Machine-learning estimates for possibly hypothetical materials:

[ML-HSE06 with spin–orbit coupling] Si0.40625Ge0.59375/Si on Si0.03125Ge0.96875(110) (remark: this method failed a lab check): barrier height for holes going from Si₀.₄₀₆₂₅Ge₀.₅₉₃₇₅ to Si = 0.32 eV
[ML-HSE06 with spin–orbit coupling] Al₀.₀₆₂₅Ga₀.₉₃₇₅Sb/In₀.₅Ga₀.₅Sb heterojunction, coherently strained to (001)-oriented In₀.₁₂₅Al₀.₈₇₅Sb (remark: this method failed a lab check): barrier height for holes going from Al₀.₀₆₂₅Ga₀.₉₃₇₅Sb to In₀.₅Ga₀.₅Sb = -0.05 eV
[ML-HSE06 with spin–orbit coupling] In₀.₈₇₅Ga₀.₁₂₅As/Hg₀.₁₈₇₅Cd₀.₈₁₂₅S₀.₈₁₂₅Te₀.₁₈₇₅ heterojunction, coherently strained to (110)-oriented ZnS₀.₃₁₂₅Te₀.₆₈₇₅ (remark: this method failed a lab check): barrier height for holes going from In₀.₈₇₅Ga₀.₁₂₅As to Hg₀.₁₈₇₅Cd₀.₈₁₂₅S₀.₈₁₂₅Te₀.₁₈₇₅ = 0.80 eV
[ML-HSE06 with spin–orbit coupling] In₀.₉₃₇₅Ga₀.₀₆₂₅As/In₀.₀₆₂₅Ga₀.₉₃₇₅As₀.₃₇₅Sb₀.₆₂₅ heterojunction, coherently strained to (001)-oriented GaAs₀.₆₈₇₅Sb₀.₃₁₂₅ (remark: this method failed a lab check): barrier height for holes going from In₀.₉₃₇₅Ga₀.₀₆₂₅As to In₀.₀₆₂₅Ga₀.₉₃₇₅As₀.₃₇₅Sb₀.₆₂₅ = -0.44 eV
[ML-HSE06 with spin–orbit coupling] Ge/GaP0.625Sb0.375 on ZnSe(110) (remark: this method failed a lab check): barrier height for holes going from Ge to GaP₀.₆₂₅Sb₀.₃₇₅ = 0.35 eV
[ML-HSE06 with spin–orbit coupling] In₀.₆₈₇₅Al₀.₃₁₂₅As₀.₇₅P₀.₂₅/In₀.₉₃₇₅Ga₀.₀₆₂₅As₀.₃₁₂₅P₀.₆₈₇₅ heterojunction, coherently strained to (001)-oriented InAs (remark: this method failed a lab check): barrier height for holes going from In₀.₆₈₇₅Al₀.₃₁₂₅As₀.₇₅P₀.₂₅ to In₀.₉₃₇₅Ga₀.₀₆₂₅As₀.₃₁₂₅P₀.₆₈₇₅ = 0.03 eV
[ML-HSE06 with spin–orbit coupling] In₀.₅Ga₀.₅As/AlAs₀.₇₅Sb₀.₂₅ heterojunction, coherently strained to (001)-oriented InP (remark: this method failed a lab check): barrier height for holes going from In₀.₅Ga₀.₅As to AlAs₀.₇₅Sb₀.₂₅ = 0.17 eV
[ML-HSE06 with spin–orbit coupling] Hg₀.₆₂₅Mg₀.₃₇₅Se₀.₁₂₅Te₀.₈₇₅/Hg₀.₆₈₇₅Cd₀.₃₁₂₅S₀.₆₈₇₅Te₀.₃₁₂₅ heterojunction, coherently strained to (001)-oriented GaAs (remark: this method failed a lab check): barrier height for holes going from Hg₀.₆₂₅Mg₀.₃₇₅Se₀.₁₂₅Te₀.₈₇₅ to Hg₀.₆₈₇₅Cd₀.₃₁₂₅S₀.₆₈₇₅Te₀.₃₁₂₅ = 0.48 eV